formula, functional, ideal work of separation (unrelaxed) [J m-2]
Ir(111)/single-layer PdSe2 contact, ML-r²SCAN+rVV10, 2.7
W(100)/single-layer α-In2Se3 (tetrahedral In down) contact, ML-r²SCAN+rVV10, 5.6
ZrC(100)/single-layer HfS2 contact, ML-r²SCAN+rVV10, 0.8
monolayer TiS3 on Ti2CCl2, ML-r²SCAN+rVV10, 0.3
IrO2(110)/single-layer InSe contact, ML-r²SCAN+rVV10, 0.6
TaS2/single-layer ZrS2 contact, ML-r²SCAN+rVV10, 0.3
HfSiS/single-layer PtSe2 contact, ML-r²SCAN+rVV10, 0.3
Ta(111)/single-layer SnO contact, ML-r²SCAN+rVV10, 2.3
VSe2/single-layer PdS2 contact, ML-r²SCAN+rVV10, 0.3
TaC(100)/single-layer arsenene contact, ML-r²SCAN+rVV10, 0.9
Pd(111)/single-layer InSe contact, ML-r²SCAN+rVV10, 1.2
monolayer PdS2 on CoSi2(111), ML-r²SCAN+rVV10, 1.1
AuIn2(111)/single-layer MoSi2N4 contact, ML-r²SCAN+rVV10, 0.3
As(01-12)/single-layer Sb2Te3 contact, ML-r²SCAN+rVV10, 0.3
Sn(101)/single-layer SnSe contact, ML-r²SCAN+rVV10, 0.5
Ru(0001)/single-layer MoSi2N4 contact, ML-r²SCAN+rVV10, 0.5
VN(100)/single-layer SnS contact, ML-r²SCAN+rVV10, 0.7
Ti3C2Cl2/single-layer α-In2Se3 (octahedral In down) contact, ML-r²SCAN+rVV10, 0.3
Ti2CCl2/single-layer SnS2 contact, ML-r²SCAN+rVV10, 0.2
RuO2(110)/single-layer BiOCl contact, ML-r²SCAN+rVV10, 0.4
HfN(100)/single-layer InSe contact, ML-r²SCAN+rVV10, 2.2
monolayer Bi2Te3 on Au(111), ML-r²SCAN+rVV10, 0.7
monolayer MoTe2 on Nb(100), ML-r²SCAN+rVV10, 1.9
Sb(0001)/single-layer InSe contact, ML-r²SCAN+rVV10, 0.2
Pt(111)/single-layer HfSe2 contact, ML-r²SCAN+rVV10, 1.1
VN(100)/single-layer h-BN contact, ML-r²SCAN+rVV10, 0.4
AuIn2(111)/single-layer SnS contact, ML-r²SCAN+rVV10, 0.6
TaN(100)/single-layer SnO contact, ML-r²SCAN+rVV10, 1.6
ZrTe2/single-layer BiOBr contact, ML-r²SCAN+rVV10, 0.2
Ag(110)/single-layer MoSe2 contact, ML-r²SCAN+rVV10, 0.8
Sn(100)/single-layer PtS2 contact, ML-r²SCAN+rVV10, 0.5
Sb(01-12)/single-layer WSi2N4 contact, ML-r²SCAN+rVV10, 0.3